Predictions of a model fitted to DFT for known or invented materials (not calculations)

| Formula | Functional | Remark | Electron barrier [eV] |
|---|---|---|---|
| a-Si0.6Er0.4O1.8 on top of 1L MoSe2 | ML-r2SCAN with hybrid band edges | a learned potential made the glass; this method failed a lab check; 4f levels left out | 2.4 |
| a-Si0.6Zr0.4O2 on top of 1L MoS2 | ML-r2SCAN with hybrid band edges | a learned potential made the glass; this method failed a lab check | 2.4 |